Estimated by a model fitted to DFT

LiF(100) covered by LiCl(100) by surrogate r2SCAN+rVV10 => work of separation 0.21 J/m²
Pnma PtGe(001) on P-6m2 WC(11-20) by surrogate r2SCAN+rVV10 => work of separation 3.02 J/m²
Pm-3m TiRu(100) on Fm-3m LiF(100) by surrogate r2SCAN+rVV10 (remark: this method failed a lab check: work of separation) => work of separation 0.56 J/m²
I4/mmm In(110) on R-3 Mo3Te4(10-11) by surrogate r2SCAN+rVV10 => work of separation 0.93 J/m²
AlB2-type YSi2(10-11) covered by IrSi(010) by surrogate r2SCAN+rVV10 => work of separation 2.76 J/m²
PrH2(111) covered by Ru(0001) by surrogate r2SCAN+rVV10 => work of separation 2.94 J/m²
Pm-3m VIr3(110) on Fm-3m La(100) by surrogate r2SCAN+rVV10 => work of separation 4.54 J/m²
P63/mmc ZrNi3(10-10) on Fm-3m Al(110) by surrogate r2SCAN+rVV10 => work of separation 3.83 J/m²
BaAg5(11-21) covered by NdZn(100) by surrogate r2SCAN+rVV10 => work of separation 1.93 J/m²
trigonal SiO2(10-10) covered by TmAu(110) by surrogate r2SCAN+rVV10 (remark: this method failed a lab check: work of separation) => work of separation 3.12 J/m²
ZrTe5(010) covered by Rh(111) by surrogate r2SCAN+rVV10 => work of separation 1.39 J/m²
cubic HfO2(110) covered by Ag(111) by surrogate r2SCAN+rVV10 (remark: this method failed a lab check: work of separation) => work of separation 0.87 J/m²
Im-3m Fe(110) on P-4m2 InGaAs2(100) [zincblende (110)] by surrogate r2SCAN+rVV10 (remark: this method failed a lab check: work of separation) => work of separation 2.4 J/m²
RbHoO2(0001) covered by BaI2(001) by surrogate r2SCAN+rVV10 => work of separation 0.21 J/m²
GdAlO3(001) covered by WC(10-10) by surrogate r2SCAN+rVV10 (remark: this method failed a lab check: work of separation) => work of separation 1.64 J/m²
Im-3m Fe(110) on P63/mmc CuScO2(10-10) by surrogate r2SCAN+rVV10 (remark: this method failed a lab check: work of separation) => work of separation 1.87 J/m²